Learned estimates of DFT results for possibly hypothetical materials:

According to ML-r²SCAN, Heusler Ni₂MnIn has a universal elastic anisotropy index of 5.2.

At the ML-r²SCAN level, monoclinic Fe₇Al₃ (C2/m) shows a universal elastic anisotropy index of 12.1.

According to ML-r²SCAN, Ba4GaZn2 (R-3m) has a universal elastic anisotropy index of 0.32.

According to ML-r²SCAN, In3Ni2Pt7 (R-3m) has a universal elastic anisotropy index of 0.34.

According to ML-r²SCAN+rVV10, rhombohedral RbAuS₂ (R3̄m) has a universal elastic anisotropy index of 4.2.

According to ML-r²SCAN+rVV10, tetragonal Cu₅InTe₄ (I4/mmm) has a universal elastic anisotropy index of 1.18.

According to ML-r²SCAN+U, monoclinic YBi₃Al₄O₁₂ (Pm) has a universal elastic anisotropy index of 0.185.

According to ML-r²SCAN+rVV10, hexagonal Y₃MnAlSe₇ (P6₃) has a universal elastic anisotropy index of 0.115.

According to ML-r²SCAN, orthorhombic Mg₂AsSe (Cmmm) has a universal elastic anisotropy index of 0.60.

According to ML-r²SCAN, tetragonal Si₄Sn₄Ge₁₅Bi₅ (P4/m) has a universal elastic anisotropy index of 0.63.

At the ML-r²SCAN level, orthorhombic TiZr₂As₃ (Immm) shows a universal elastic anisotropy index of 1.24.

At the ML-r²SCAN+rVV10 level, tetragonal Y₁₂Te₆WC₃S₅ (P4/mmm) shows a universal elastic anisotropy index of 0.35.

At the ML-r²SCAN level, triclinic Al₃Zn₃Si₂Mo₄ (P1) shows a universal elastic anisotropy index of 0.35.

At the ML-r²SCAN level, orthorhombic Mn₂V₂Ni₁₁Rh₅ (Cmmm) shows a universal elastic anisotropy index of 0.70.

According to ML-r²SCAN, tetragonal Ba₂RuO₅ (I4mm) has a universal elastic anisotropy index of 0.79.

At the ML-r²SCAN level, Ba2ZnGe3 (Fmmm) shows a universal elastic anisotropy index of 0.163.